Every entry in this file is a machine-learned estimate of what the listed functional would return, not a calculated or measured result. Some random noise has been added.

Surrogate HSE06 puts the binding energy (positive if they attract) (between neutral defects) for Ca on Ge's site next to interstitial N in zinc-blende SiGe (F-43m, an ordered alloy) at about 2.27 eV.
System: diamond-cubic Ge containing Mn at an interstitial site attached to a vacancy decorated with three B on adjacent substitutional sites (remark: all defects neutral); functional: surrogate HSE06; binding energy of the added interstitial: 4.0 eV.
The binding energy (positive if they attract) (between neutral defects) that surrogate HSE06 assigns to the ruthenium-rhenium pair (Ru_Si–Re_Si) in diamond cubic Si (Fd-3m) is 1.16 eV.
Entry for a defect pair of the Ni interstitial and In at the Ge position in zincblende SiGe (F4̄3m, cubic, modeled as an ordered alloy): surrogate HSE06 binding energy (positive if they attract) (between neutral defects) = 1.2 eV.
Modelling a single Ta interstitial trapped by the vacancy-centred SeV cluster in α-germanium (remark: all defects neutral) with surrogate HSE06, one finds that the stepwise interstitial binding energy is 3.0 eV.
The surrogate HSE06 result for the binding energy for neutral defects (> 0 is attractive) of Fe on Ge's site next to interstitial F in zinc-blende SiGe (F-43m, an ordered alloy) is 1.1 eV.
For Sr on Si's site next to interstitial Na in diamond cubic Si (Fd-3m), the surrogate HSE06 binding energy (positive = bound) for neutral pair from neutral constituents is 2.5 eV.
The surrogate HSE06 E_bind (positive means attraction) for neutral pair from neutral constituents for the Ruᵢ–Al_Si complex in zincblende Si₀.₅Ge₀.₅ (ordered alloy) is 1.0 eV.
The table lists the surrogate HSE06 association energy (neutral defects, isolated defects minus complex) for the Te_{Si}-Cd_{Si} associate in Si as 2.34 eV.
